Values estimated by a neural network for known or invented materials (not first-principles results)

According to ML-r²SCAN+rVV10, NiCoGeS4 in P2_1, No. 4 has a ΔEf of -0.44 eV/atom.

According to ML-HSE06 hybrid DFT, CsSrPSe4 in P2_1/m, No. 11 has an estimated bandgap of 2.52 eV.

At the ML model of a dielectric-dependent hybrid + spin-orbit coupling level, a KTaO3/LaYO3 heterostructure grown on LaInO3(001) (remark: this method failed a lab check) shows a conduction band lineup (LaYO3 measured from KTaO3) of 3.16 eV.

According to ML-r2SCAN meta-GGA, Ba2La3Ti3TaO15 in P3c1, No. 158 has a r2SCAN-BTE orientationally averaged lattice thermal conductivity at 300 K in the isotopically pure limit of 1.81 W/(m·K).